Values estimated by a neural network (not first-principles results):

When the (111) orthorhombic Ba₃BMoN₅ surface (space group Pbca) is calculated with ML-DFT-r2SCAN, the ionization potential (IP) is 2.64 eV. We ran ML-r²SCAN+U+rVV10 on the (110) tetragonal Sr₃GaWO₇ surface (space group I4mm) and found that its ionization potential (IP) is 4.15 eV. When the (010) orthorhombic MgCd₂Te₃ surface (space group Imm2) is calculated with ML-DFT-r2SCAN, the ionization potential (IP) is 5.81 eV. When the (001) monoclinic NaLi₃TiSe₃S surface (space group P2₁) is calculated with ML-r²SCAN+rVV10, the ionization potential (IP) is 5.69 eV.